# Machine-learning estimates for real and hypothetical materials (not simulated directly)

We ran ML-r2SCAN+rVV10 on C12H6MnN2O4 (C2/c) and found that its isochoric specific heat at 298 K is 0.883 J/(g K).
We ran ML-r2SCAN shifted to the HSE06 gap on Bi2YO4Cl (P4/mmm) and found that its efficiency of an ideal solar cell 0.5 μm thick by direct absorption is 3.3 %.
We ran ML-r²SCAN on GaNi2Ti2Sb (I-42d) and found that its highest phonon frequency is 306 cm-1.
When ScGaHf (P-6m2) is calculated with ML-r²SCAN, the reflectance (dip in reflectance) is 43.6 %.
We ran ML-r²SCAN on AuMgAs (F-43m) and found that its daylight through a 10 nm film is 37.4 %.
When a-Se0.39Ge0.29S0.26Si0.06 is calculated with ML-r2SCAN+rVV10 (remark: a learned potential made the glass), the mean coordination is 2.7.
We ran ML-r2SCAN+U on Cr2CaF8 (I-42m) (for T = 300 K) and found that its tunnelling percent of conductivity is 20.8.
When ZnInCrSe4 (Imma) is calculated with ML-r²SCAN, the elastic constant (C12) is 39 GPa.
We ran ML-r²SCAN on Ru2SrGe2B (P4/mmm) and found that its interband ε2 (3 eV) is 12.6.
We ran ML-r²SCAN on Ta2MgN4 (P-3m1) (for T = 300 K) and found that its heat capacity weighted anharmonic linewidth percent of frequency is 3.07.
When GaCuTa4C2 (P-6m2) is calculated with ML-r²SCAN, the reflectance (dip in reflectance) is 42.4 %.
When Hf2NiS4 (C2/m) is calculated with ML-r²SCAN, the zero point energy is 39.0 meV/atom.
We ran ML-r²SCAN on Sc5Ni4Au (P4/mmm) and found that its states at the Fermi level is 0.663 per eV per atom.
When Mg3Te2O (Cc) is calculated with ML-r2SCAN+rVV10 and r2SCAN, the largest thickness coupling k2 is 2.03 %.
When W2HfO8 (C2/c) is calculated with ML-r²SCAN, the predicted least direct gap slope with log volume is -1.02 eV.
When AlTl3S6 (Cmc2_1) is calculated with ML-r2SCAN+rVV10 and r2SCAN, the largest harvesting figure is 2.98 GPa.
When Zr4BiB2Au (P6_3/mmc) is calculated with ML-r²SCAN, the rms Fermi velocity is 3.73 ×10⁵ m/s.
When InCu4Ca15 (P4/mmm) is calculated with ML-r²SCAN, the interband ε2 (5 eV) is 2.98.
When Rh3Cu5 (Pmm2) is calculated with ML-r²SCAN, the colour CIELAB (L*) is 86.0.
When Mn3Hf2GeB2C4O18 (P-1) is calculated with ML-r2SCAN+U, the vibrational free energy (50 K) is 100.3 meV/atom.
When Os3Ir8Bi10CrAl2 (C2/m) is calculated with ML-r²SCAN, the rms Fermi velocity is 3.29 ×10⁵ m/s.
We ran ML-r2SCAN+rVV10 on BiInBaTe3S2 (Fmm2) and found that its electron mass (along c) is 0.61 m_e.
When TiScGeN (P6_3mc) is calculated with ML-r²SCAN, the highest plasma frequency is 4.86 eV.
When Ga7Zr10 (P-31m) is calculated with ML-r²SCAN, the density is 6.89 g/cm³.